Machine-learning estimates, not calculations

Crystal, Method, Work of separation [J/m^2]
TaTe2(20-1) on Ir(111), ML-estimated r2SCAN+rVV10, 1.54
Fm-3m HoS(100) on Cmcm CrB(111), ML-estimated r2SCAN+rVV10, 2.03